Estimates for ideal, clean interfaces

cesium sulfide (100)/magnesium germanium nitride (010) was studied in surrogate r²SCAN+rVV10, where its work of separation equals 0.5 J/m².
Pd13Te3 (111)/Ti6O (0001) was studied in surrogate r²SCAN+rVV10, where its work of separation equals 4.5 J/m².